At the ML-DFT (r2SCAN) level, hexagonal YCuGa [#194] shows a density of states at the Fermi level of 0.525 per eV per atom.

At the ML-DFT (r2SCAN) level, tetragonal LaIrSiN [#129] shows a density of states at the Fermi level of 0.268 per eV per atom.

According to ML-DFT (r2SCAN), tetragonal Sr6Ca2Al4Pd3RhO24 [#99] has a density of states at the Fermi level of 0.241 per eV per atom.

At the ML-DFT (r2SCAN) level, tetragonal La2Ti3SnGe4 [#115] shows a density of states at the Fermi level of 0.458 per eV per atom.

According to ML-r2SCAN+rVV10, Ni9Ag6As11 [P2/m] has a density of states at the Fermi level of 0.391 per eV per atom.

According to ML-DFT (r2SCAN), tetragonal Mg3Al2SnHg4 [#139] has a density of states at the Fermi level of 0.324 per eV per atom.

At the ML-DFT (r2SCAN) level, tetragonal Ni4Pt4In [#139] shows a density of states at the Fermi level of 0.83 per eV per atom.

At the ML-DFT (r2SCAN) level, tetragonal Mg4CuGa [#97] shows a density of states at the Fermi level of 0.346 per eV per atom.

At the ML-DFT (r2SCAN) level, orthorhombic Ta5Ti2Fe15Si3Sn [#38] shows a density of states at the Fermi level of 0.551 per eV per atom.

According to ML-DFT (r2SCAN), LaRh6Ir4 [P-6m2] has a density of states at the Fermi level of 0.96 per eV per atom.

At the ML-DFT (r2SCAN) level, monoclinic MnRh3Sb4 [#14] shows a density of states at the Fermi level of 0.403 per eV per atom.

According to ML-DFT (r2SCAN), tetragonal SrY2Sn9 [#123] has a density of states at the Fermi level of 0.514 per eV per atom.

At the ML-r2SCAN+rVV10 level, orthorhombic CaLaPd [#63] shows a density of states at the Fermi level of 0.83 per eV per atom.

At the ML-DFT (r2SCAN) level, cubic CrSi64 [#215] shows a density of states at the Fermi level of 0.086 per eV per atom.

According to ML-DFT (r2SCAN), orthorhombic BaY5Zn6 [#65] has a density of states at the Fermi level of 0.79 per eV per atom.

At the ML-DFT (r2SCAN) level, tetragonal CrRu2O6 [#136] shows a density of states at the Fermi level of 0.268 per eV per atom.

At the ML-DFT (r2SCAN) level, InCoReNi8Pd8 [P4/nbm] shows a density of states at the Fermi level of 0.95 per eV per atom.

At the ML-DFT (r2SCAN) level, orthorhombic La2Pd3Sn5 [#72] shows a density of states at the Fermi level of 0.331 per eV per atom.

According to ML-DFT (r2SCAN), monoclinic LiNi6In13 [#8] has a density of states at the Fermi level of 0.352 per eV per atom.

According to ML-DFT (r2SCAN), orthorhombic LaYCd3CoSi4 [#25] has a density of states at the Fermi level of 0.303 per eV per atom.

At the ML-DFT (r2SCAN) level, tetragonal Ca4Au3Mg [#139] shows a density of states at the Fermi level of 0.660 per eV per atom.

At the ML-DFT (r2SCAN) level, tetragonal Zr2VPd [#123] shows a density of states at the Fermi level of 0.76 per eV per atom.

According to ML-DFT (r2SCAN), monoclinic Mg3Au8 [#12] has a density of states at the Fermi level of 0.252 per eV per atom.

According to ML-DFT (r2SCAN), tetragonal La2RhPd3Ga4 [#115] has a density of states at the Fermi level of 0.648 per eV per atom.